These calculated values have been blurred a little, so none is exact

Crystal	Symmetry	System	Functional	Remark	Transition level ε(1+/0) measured from the VBM [eV]
rutile SnO2	P42/mnm	Al on Sn's site next to Sb on Sn's site	approximate HSE06 hybrid DFT	-	0.49
h-BN	P63/mmc	C on N's site	approximate HSE06 hybrid DFT	-	-0.17
wurtzite AlN	P63mc	Al vacancy	approximate HSE06 hybrid DFT	v_Al can rearrange into a lower defect	0.99
zincblende SiGe	-	$\mathrm{As_{Si}}$-$\mathrm{C_{Si}}$, atomically ordered alloy	approximate HSE06 hybrid DFT	As_Si–C_Si(+1) can rearrange into a lower defect; at or just beyond a band edge in HSE06	0.65